ML-DFT (r2SCAN) predicts that Na2WO2F4 [Pbcn] has an estimated energy gap of 4.7 eV. ML-DFT (r2SCAN) gives Sr2CoGe2OS6 [P-42_1m] an estimated energy gap of 1.6 eV. ML-DFT (r2SCAN) gives Nb3AsV6O24 [R3] an estimated energy gap of 2.0 eV. ML-DFT (r2SCAN) gives VCo5Ag6 [Immm] an estimated energy gap of 0.0 eV. ML-rev-vdW-DF2 gives MnBeSi3Ni [P4mm] an estimated energy gap of 0.0 eV. ML-r2SCAN+U gives Cs3VCl7 [P4/mbm] an estimated energy gap of 0.9 eV. ML-DFT (r2SCAN) gives Ca2Br3Ag [R-3m] an estimated energy gap of 2.2 eV. ML-DFT (r2SCAN) gives TlCuCd2Sb2S6 [P2_1/m] an estimated energy gap of 1.4 eV. ML-DFT (r2SCAN) gives Li2ZrSe2S [Immm] an estimated energy gap of 0.9 eV. ML-optB86b-vdW gives Y5Se6 [C2/m] an estimated energy gap of 0.0 eV. ML-r2SCAN+rVV10 gives Ge26Te3Se [Pm] an estimated energy gap of 0.0 eV. ML-DFT (r2SCAN) predicts that ScAuBi2 [P4/mmm] has an estimated energy gap of 0.0 eV. ML-DFT (r2SCAN) predicts that Ag7Ga5 [C2/m] has an estimated energy gap of 0.0 eV. ML-DFT (r2SCAN) predicts that Sc4IrAu2Zn [R-3m] has an estimated energy gap of 0.0 eV. ML-DFT (r2SCAN) predicts that Al2Pd4Pt [C2/m] has an estimated energy gap of 0.0 eV. ML-DFT (r2SCAN) predicts that Zn2Ni2Rh [Pmmm] has an estimated energy gap of 0.0 eV. ML-DFT (r2SCAN) predicts that MgCdSeS [Pna2_1] has an estimated energy gap of 2.4 eV. ML-DFT (r2SCAN) gives Zn3Ge2 [Cmcm] an estimated energy gap of 0.0 eV. ML-DFT (r2SCAN) gives MnRhZn [Cm] an estimated energy gap of 0.0 eV. ML-r2SCAN+rVV10 predicts that CaPa3Bi5As6 [Pmn21] has an estimated energy gap of 0.0 eV. ML-DFT (r2SCAN) gives ZrScGa2Ni2Rh2 [P-1] an estimated energy gap of 0.0 eV. ML-r2SCAN+rVV10 predicts that BeGaAsTe [P-1] has an estimated energy gap of 1.5 eV. ML-DFT (r2SCAN) predicts that LaMg [Pm-3m] has an estimated energy gap of 0.0 eV. ML-DFT (r2SCAN) gives MgSc2Ti3N6 [C2/m] an estimated energy gap of 0.0 eV.